Machine-learning estimates, not calculations

We ran ML-estimated hybrid DFT (HSE06) on In on Si's site next to Ti on Si's site in beta-Si3N4 (P63/m) (remark: shallow levels aren't counted) and found that its trap depth E<sub>c</sub> − E<sub>t</sub> (0/1-) is 5.26 eV.
When the hafnium–vacancy pair moving on the calcium sublattice in fluorite-type calcium fluoride (#225) (neutral charge state) is calculated with estimated hybrid DFT (HSE06), the migration barrier is 2.89 eV.
We ran estimated hybrid DFT (HSE06) on the (C<sub>O</sub> + Cu<sub>Ga</sub>) complex in monoclinic gallium(III) oxide and found that its E<sub>bind</sub> for C<sub>O</sub><sup>••••</sup> + Cu<sub>Ga</sub><sup>•</sup> → (C<sub>O</sub>-Cu<sub>Ga</sub>)<sup>•••••</sup> (positive means attraction) is 4.09 eV.
When the (Na<sub>B</sub> + v<sub>N</sub>) complex in h-boron nitride (#194) is calculated with ML-estimated hybrid DFT (HSE06) (remark: shallow levels aren't counted), the trap level E<sub>t</sub> − E<sub>v</sub> (0/1-) is 1.83 eV.
When Be on Ga's site next to Nb on Ga's site in zinc-blende GaAs (F-43m) is calculated with ML-hybrid DFT (HSE06), the E<sub>bind</sub> for Be<sub>Ga</sub>′ + Nb<sub>Ga</sub><sup>×</sup> → (Be<sub>Ga</sub>-Nb<sub>Ga</sub>)′ (positive means attraction) is 0.05 eV.
We ran ML-estimated hybrid DFT (HSE06) on P on Hf's site next to interstitial Cr in monoclinic HfO2 (P21/c) and found that its E<sub>bind</sub> for P<sub>Hf</sub><sup>×</sup> + Cr<sub>i</sub><sup>×</sup> → (P<sub>Hf</sub>-Cr<sub>i</sub>)<sup>×</sup> (positive means attraction) is 1.89 eV.
When the (Cl<sub>O</sub> + Na<sub>Y</sub>) complex in cubic yttria is calculated with ML-hybrid DFT (HSE06) (remark: shallow levels aren't counted), the trap level E<sub>t</sub> − E<sub>v</sub> (1+/1-) is 1.1 eV.
When the (P<sub>Zr</sub> + Si<sub>O</sub>) complex in monoclinic zirconium dioxide is calculated with ML-predicted hybrid DFT (HSE06), the E<sub>bind</sub> for P<sub>Zr</sub><sup>•</sup> + Si<sub>O</sub><sup>••</sup> → (P<sub>Zr</sub>-Si<sub>O</sub>)<sup>•••</sup> (positive means attraction) is 2.84 eV.
When the (Sc<sub>Zr</sub> + Ti<sub>Hf</sub>) complex in monoclinic ordered Hf<sub>0.5</sub>Zr<sub>0.5</sub>O<sub>2</sub> (#7) (chemically ordered alloy) is calculated with estimated hybrid DFT (HSE06), the E<sub>bind</sub> for Sc<sub>Zr</sub><sup>×</sup> + Ti<sub>Hf</sub><sup>×</sup> → (Sc<sub>Zr</sub>-Ti<sub>Hf</sub>)<sup>×</sup> (positive means attraction) is 0.14 eV.
When the cadmium–vacancy pair moving on the aluminum sublattice in corundum aluminum oxide (#167) (4- charge state) is calculated with ML-predicted hybrid DFT (HSE06), the migration barrier is 2.42 eV.
We ran ML-predicted hybrid DFT (HSE06) on the (Mg<sub>Si</sub> + Y<sub>Si</sub>) complex in alpha-quartz silica (#154) (remark: shallow levels aren't counted) and found that its trap depth E<sub>c</sub> − E<sub>t</sub> (1-/2-) is 3.47 eV.
We ran ML-hybrid DFT (HSE06) on the (O<sub>P</sub> + Ta<sub>Ga</sub>) complex in gallium phosphide and found that its E<sub>bind</sub> for O<sub>P</sub>′ + Ta<sub>Ga</sub><sup>×</sup> → (O<sub>P</sub>-Ta<sub>Ga</sub>)′ (positive means attraction) is 0.99 eV.
When the (Al<sub>Ga</sub> + W<sub>Ga</sub>) complex in CuAu-type In<sub>0.5</sub>Ga<sub>0.5</sub>As (chemically ordered alloy) is calculated with estimated hybrid DFT (HSE06), the E<sub>bind</sub> for E<sub>F</sub> at the CBM (positive means attraction) is -0.02 eV.
When P on O's site next to a vacancy of La in rhombohedral LaAlO3 (R-3c) is calculated with surrogate hybrid DFT (HSE06) (remark: shallow levels aren't counted), the trap level E<sub>t</sub> − E<sub>v</sub> (0/2-) is 2.79 eV.
We ran ML-estimated hybrid DFT (HSE06) on the (Ag<sub>Si</sub> + Sb<sub>Si</sub>) complex in silicon and found that its E<sub>bind</sub> for Ag<sub>Si</sub>′′ + Sb<sub>Si</sub><sup>•</sup> → (Ag<sub>Si</sub>-Sb<sub>Si</sub>)′ (positive means attraction) is 1.09 eV.
When the (Ga<sub>Ti</sub> + Y<sub>Ti</sub>) complex in rutile (titanium dioxide) is calculated with surrogate hybrid DFT (HSE06) (remark: shallow levels aren't counted), the trap level E<sub>t</sub> − E<sub>v</sub> (0/2-) is 0.64 eV.
We ran surrogate hybrid DFT (HSE06) on As on N's site next to Ca on Al's site in wurtzite AlN (P63mc) (remark: shallow levels aren't counted) and found that its trap level E<sub>t</sub> − E<sub>v</sub> (1+/0) is 1.6 eV.
We ran ML-hybrid DFT (HSE06) on Cu on In's site next to Sr on In's site in bixbyite In2O3 (Ia-3) and found that its E<sub>bind</sub> for Cu<sub>In</sub><sup>•</sup> + Sr<sub>In</sub><sup>×</sup> → (Cu<sub>In</sub>-Sr<sub>In</sub>)<sup>•</sup> (positive means attraction) is 0.98 eV.
We ran ML-estimated hybrid DFT (HSE06) on the (Mg<sub>Si</sub> + Sc<sub>Hf</sub>) complex in hafnon (hafnium silicate) (remark: shallow levels aren't counted) and found that its trap level E<sub>t</sub> − E<sub>v</sub> (1-/2-) is 1.92 eV.
We ran ML-predicted hybrid DFT (HSE06) on the (Zn<sub>Si</sub> + v<sub>Zr</sub>) complex in zircon (ZrSiO<sub>4</sub>) (remark: shallow levels aren't counted) and found that its trap level E<sub>t</sub> − E<sub>v</sub> (3-/4-) is 2.4 eV.
We ran ML-DFT (r2SCAN) on Fe migration by the interstitial mechanism in C (Fd-3m) (diamond-cubic, charge +1) and found that its migration barrier is 1.04 eV.
We ran ML-predicted hybrid DFT (HSE06) on the (Cr<sub>i</sub> + H<sub>i</sub>) complex in 4H-silicon carbide and found that its E<sub>bind</sub> for Cr<sub>i</sub><sup>×</sup> + H<sub>i</sub>′ → (Cr<sub>i</sub>-H<sub>i</sub>)′ (positive means attraction) is 0.86 eV.
When Cl on O's site next to interstitial Ni in Cu2O (Pn-3m) is calculated with ML-predicted hybrid DFT (HSE06) (remark: shallow levels aren't counted), the trap level E<sub>t</sub> − E<sub>v</sub> (1+/0) is 1.13 eV.
When the (Ga<sub>Ge</sub> + Mg<sub>Ge</sub>) complex in tetragonal germania is calculated with estimated hybrid DFT (HSE06), the E<sub>bind</sub> for Ga<sub>Ge</sub>′ + Mg<sub>Ge</sub><sup>×</sup> → (Ga<sub>Ge</sub>-Mg<sub>Ge</sub>)′ (positive means attraction) is 0.34 eV.